a-Sb73P16S11 was studied in ML-r2SCAN+rVV10 (remark: a learned potential made the glass), where its energy of formation from the elements equals 0.10 eV atom⁻¹.